At the ML-r2SCAN+rVV10 level, amorphous Si0.8Ti0.14Bi0.06O1.97 (remark: a learned potential made the glass) shows a mean bond distance of 1.691 Å.

At the ML-r2SCAN+rVV10 level, amorphous Si0.81Hf0.19O2 (remark: a learned potential made the glass) shows a mean bond distance of 1.720 Å.

At the ML-r2SCAN+rVV10 level, amorphous Si81La14Ge5 oxide (remark: a learned potential made the glass) shows a mean bond distance of 1.803 Å.

At the ML-r2SCAN level, amorphous Hf51Y19Al30 (remark: a learned potential made the glass) shows a mean bond distance of 3.138 Å.

At the ML-r2SCAN level, amorphous Ni0.69Nb0.26P0.05 (remark: a learned potential made the glass) shows a mean bond distance of 2.595 Å.

At the ML-r2SCAN+rVV10 level, melt-quenched amorphous (Bi$_{2}$O$_{3}$)$_{0.852}$(SiO$_{2}$)$_{0.148}$ (remark: a learned potential made the glass) shows a mean bond distance of 2.239 Å.

According to ML-r2SCAN+rVV10, amorphous NaCaOxNy (Na:Ca = 67:33, O:N = 61:39) (remark: a learned potential made the glass) has a mean bond distance of 2.722 Å.

According to ML-r2SCAN+rVV10, amorphous As0.18Sb0.32Te0.5 (remark: a learned potential made the glass) has a mean bond distance of 2.815 Å.

At the ML-r2SCAN+rVV10 level, amorphous Sb12Se39Te49 (remark: a learned potential made the glass) shows a mean bond distance of 2.694 Å.

According to ML-r2SCAN+rVV10, amorphous Sc0.8La0.2O1.5 (remark: a learned potential made the glass) has a mean bond distance of 2.190 Å.

According to ML-r2SCAN+rVV10, amorphous Ba0.18Se0.58S0.24 (remark: a learned potential made the glass) has a mean bond distance of 2.578 Å.

At the ML-r2SCAN+rVV10 level, amorphous Zn0.65Pb0.3Y0.05O1.025 (remark: a learned potential made the glass) shows a mean bond distance of 2.129 Å.

At the ML-r2SCAN+rVV10 level, amorphous Si0.87Hf0.13O2 (remark: a learned potential made the glass) shows a mean bond distance of 1.685 Å.

At the ML-r2SCAN+rVV10 level, amorphous Ti0.73Sc0.21Si0.06O1.895 (remark: a learned potential made the glass) shows a mean bond distance of 1.967 Å.

According to ML-r2SCAN+rVV10, amorphous Lu0.37Ga0.3Se0.33 (remark: a learned potential made the glass) has a mean bond distance of 2.714 Å.

At the ML-r2SCAN level, amorphous Fe0.73Zr0.17B0.1 (remark: a learned potential made the glass) shows a mean bond distance of 2.641 Å.